{"formula": "trigonal AgScSe2(10-12)/cubic ZnTe(110)", "xc": "ML-r2SCAN+rVV10 with HSE06 band edges", "valence offset (film less substrate) [eV]": -0.03}
{"formula": "orthorhombic KAs(010)/SiO2(110) [I-42d]", "xc": "ML-r2SCAN+rVV10 with HSE06 band edges", "valence offset (film less substrate) [eV]": 5.73}
{"formula": "cubic NaCl(100)/orthorhombic InS(100)", "xc": "ML-r2SCAN+rVV10 with HSE06 band edges", "valence offset (film less substrate) [eV]": -0.73}
{"formula": "orthorhombic SrY2O4(100)/hexagonal MgMoN2(10-12)", "xc": "ML-r2SCAN+rVV10 with HSE06 band edges", "valence offset (film less substrate) [eV]": -2.85}
{"formula": "tetragonal Sr4P2O(101)/tetragonal InGaSb2(001) [zincblende (100)], fit 2", "xc": "ML-r2SCAN+rVV10 with HSE06 band edges", "valence offset (film less substrate) [eV]": -0.84}
{"formula": "orthorhombic FeP2(010)/ZnBi7(011) [Imma]", "xc": "ML-r2SCAN+rVV10 with HSE06 band edges", "valence offset (film less substrate) [eV]": -0.93}
{"formula": "I-42d CdGeAs2(100) on Fm-3m CaTe(100), fit 2", "xc": "ML-r2SCAN+rVV10 with HSE06 band edges", "valence offset (film less substrate) [eV]": 0.61}
{"formula": "trigonal MgAl2C2(10-11)/monoclinic HfSe3(10-1)", "xc": "ML-r2SCAN+rVV10 with HSE06 band edges", "valence offset (film less substrate) [eV]": -0.04}
{"formula": "4H SiC(10-10)/rhombohedral GeSb2Te4(0001)", "xc": "ML-r2SCAN+rVV10 with HSE06 band edges", "valence offset (film less substrate) [eV]": -1.45}
{"formula": "cubic Li2Se(110)/cubic Mg2GeO4(110)", "xc": "ML-r2SCAN+rVV10 with HSE06 band edges", "valence offset (film less substrate) [eV]": 2.44}
{"formula": "cubic SiGe(110)/rhombohedral GeTe(11-20)", "xc": "ML-r2SCAN+rVV10 with HSE06 band edges", "valence offset (film less substrate) [eV]": -0.16}
{"formula": "orthorhombic Rb2PtS2(001)/rhombohedral Al2O3(0001), fit 2", "xc": "ML-r2SCAN+rVV10 with HSE06 band edges", "valence offset (film less substrate) [eV]": 2.54}
{"formula": "monoclinic LaTaO4(001)/hexagonal WSe2(0001)", "xc": "ML-r2SCAN+rVV10 with HSE06 band edges", "valence offset (film less substrate) [eV]": -1.77}
{"formula": "rhombohedral B(11-20)/cubic RbI(100)", "xc": "ML-r2SCAN+rVV10 with HSE06 band edges", "valence offset (film less substrate) [eV]": 2.99}
{"formula": "cubic PbF2(110)/rhombohedral La4Ti3O12(01-12)", "xc": "ML-r2SCAN+rVV10 with HSE06 band edges", "valence offset (film less substrate) [eV]": -0.73}
{"formula": "rhombohedral La4Ti3O12(0001)/orthorhombic Na3AgO2(001)", "xc": "ML-r2SCAN+rVV10 with HSE06 band edges", "valence offset (film less substrate) [eV]": -1.63}
{"formula": "tetragonal ZrO2(101)/cubic InP(111)B", "xc": "ML-r2SCAN+rVV10 with HSE06 band edges", "valence offset (film less substrate) [eV]": -3.15}
{"formula": "P-3m1 Nd2O3(0001) on Pbca ZnSb(001)", "xc": "ML-r2SCAN+rVV10 with HSE06 band edges", "remark": "4f levels left out", "valence offset (film less substrate) [eV]": -2.80}
{"formula": "monoclinic ZrO2(110)/cubic CaF2(111)", "xc": "ML-r2SCAN+rVV10 with HSE06 band edges", "valence offset (film less substrate) [eV]": 2.92}
{"formula": "orthorhombic PtF4(010)/orthorhombic Bi2Al4O9(001)", "xc": "ML-r2SCAN+rVV10 with HSE06 band edges", "valence offset (film less substrate) [eV]": -1.20}
{"formula": "F-43m ZnS(110) on R-3m BaNiF6(10-10)", "xc": "ML-r2SCAN+rVV10 with HSE06 band edges", "valence offset (film less substrate) [eV]": 3.23}
{"formula": "trigonal Ge3N4(10-10)/orthorhombic MgTe2O5(001)", "xc": "ML-r2SCAN+rVV10 with HSE06 band edges", "valence offset (film less substrate) [eV]": -0.48}
{"formula": "cubic BaO(100)/cubic ZnSe(110)", "xc": "ML-r2SCAN+rVV10 with HSE06 band edges", "valence offset (film less substrate) [eV]": 0.29}
{"formula": "tetragonal ZrO2(101)/cubic BaSnO3(100), fit 3", "xc": "ML-r2SCAN+rVV10 with HSE06 band edges", "valence offset (film less substrate) [eV]": -0.46}